Calculated results with some random noise added

| Formula | Space group | Case | Method | Remark | Result |
|---|---|---|---|---|---|
| HfO2 | Pca21 | Y on Hf's site next to a vacancy of O | approximate HSE06 | - | -1/-3 thermodynamic level (from VBM) 5.57 eV |
| m-ZrO2 | - | nearest-neighbor pair of a H atom at an interstitial site and Sr replacing a Zr atom | approximate HSE06 | - | energy released by the reaction Sr_Zr(-2) + H_i(+1) → Sr_Zr–H_i(-1) 0.76 eV |
| α-quartz SiO2 | - | Ga_Si-Na_i complex | approximate HSE06 | the host may rearrange around Ga_Si–Na_i(-2); Ga_Si–Na_i(-2) may not be converged; some electrons of Ga_Si–Na_i(-2) may be the host's own; the host may rearrange around Na_i(-1) | binding energy for Ga_Si(-1) + Na_i(-1) → Ga_Si–Na_i(-2) 0.31 eV |
| Al2O3 | R-3c | vanadium migration by the interstitial mechanism, corundum, charge +2, unpaired electrons: 3 | approximate r2SCAN meta-GGA | - | migration energy barrier along the [0 0 1] direction 3.35 eV |
| 4H-SiC | - | nearest-neighbour pair of Be at a site normally held by Si and Be on the Si sublattice | approximate HSE06 | Be_Si–Be_Si(0) may not be converged; Be_Si–Be_Si can rearrange into a lower defect | transition level for 0/-1 relative to the VBM 0.18 eV |
| wurtzite AlN | - | substitutional Ga on the Al site paired with a single Y atom replacing Al at nearest-neighbour distance | approximate HSE06 | - | transition level below conduction band (+1/0) 5.49 eV |
| Hf0.5Zr0.5O2 in hafnia's polar orthorhombic form, with Hf and Zr in alternate (001) planes | - | substitutional F on the O sublattice next to N on the O site | approximate HSE06 | the host may rearrange around F_O–N_O(+6); F_O–N_O(+6) may not be converged | thermodynamic charge transition level (+6/+4) from the valence band 0.79 eV |
| diamond cubic Si | Fd-3m | Cr at an interstitial site and the Ga_Si substitutional defect on neighbouring sites | approximate HSE06 | - | transition level above valence band (+1/0) -0.05 eV |